Within ML-r2SCAN+rVV10, Ti2GaC(0001) covered by Ba2TiSi2O8(100) (remark: this method failed a lab check) is found to have an ideal work of separation (W_sep) of 2.29 J m-2.
tetragonal HfO2(001) covered by HfIr3(100), fit 2 was studied in ML-r2SCAN+rVV10 (remark: this method failed a lab check), where its ideal work of separation (W_sep) equals 2.57 J m-2.